Surrogate-model predictions (not first-principles results)

Zr12Ge3Pd4W (space group No. 63) / ML-r²SCAN / maximum Drude plasma frequency: 3.0 eV
Na2HgF4 (space group No. 146) / ML-r2SCAN+rVV10 shifted to the HSE06 gap / V_d: 42